compound	space group	system	theory	result
Eu1 In4 Ni3	R-3m, #166	-	ML-r2SCAN+rVV10	bulk modulus 84 GPa
YLiOTe	P4/nmm	at 300 K	ML-r²SCAN	isotopically pure lattice thermal conductivity 5.1 W/(m K)
Ga(010) on LiAlO2(100) (γ-LiAlO2 structure)	-	-	ML-r2SCAN+rVV10 with HSE06 band edges	electron barrier 2.87 eV
Fm-3m NaBr(100) on Ibam SiS2(010), fit 4	-	-	ML-r2SCAN+rVV10 with HSE06 band edges	valence offset (film less substrate) 0.18 eV